# A fitted model's guesses for materials that may not exist (not first-principles results)

Calculations on V_Hf in In2HfSe3 (No. 11) with ML-DD-RSH-CAM (remark: further charges may be stable) yield a (0/1+) charge transition level above the VBM of 0.01 eV. Calculations on Ge_P in Zn7P10 (No. 43) (at the defect's most favorable μ limit) with ML-r2SCAN with HSE06 band edges (remark: further charges may be stable) yield a formation energy for E_F in the middle of the band gap of 0.59 eV. Calculations on I41/a SrMoO4(112) on C2/c GdNbO4(110), fit 2 with ML-r2SCAN+rVV10 with HSE06 band edges (remark: 4f levels left out) yield a VBO (SrMoO4 − GdNbO4) of -0.85 eV. Calculations on Ca5GeSb2 (Pnma) with ML-r2SCAN+rVV10 yield an electron band mass of 0.76 m_e. With ML-r2SCAN, we obtain for LaCrZr2C4 (No. 63) an ω_p of 2.46 eV. With ML-r2SCAN with HSE06 band edges, we obtain for Mg_Al in andalusite (Al2SiO5) (remark: further charges may be stable) a (1-/0) charge transition level above the VBM of 2.18 eV. Calculations on Be2WO5 (No. 15) with ML-r2SCAN yield an incompressibility of 160 GPa. Calculations on In2MoRu (No. 225) with ML-r2SCAN yield a ρ(300 K) of 35.8 μΩ-cm. With ML-r2SCAN, we obtain for MgNp2Nb2Bi2O14 (No. 36) an incompressibility of 100 GPa. With ML-HSE06, we obtain for Li2S5 (No. 19) an electronic contribution to the dielectric constant of 4.54. With ML-r2SCAN, we obtain for amorphous Hf13.3Al10.5Si6.3Zr4.9O64.9 (remark: a learned potential made the glass) an ε(0) of 13.1. With ML-r2SCAN, we obtain for the (201) face of Ba8GePt7Se16 (No. 5) a VBM depth below vacuum of 4.23 eV.